BHKO9P2Sc (space group No. 2) was studied in ML-DFT-r2SCAN, where its hole mass equals 9.6 m_e.
Within ML-r²SCAN+rVV10, quasi-harmonic to first order, Sc3SnTe2 (space group No. 166) is found to have a mean linear thermal expansion at 300 K by r2SCAN of 11.4 10⁻⁶/K.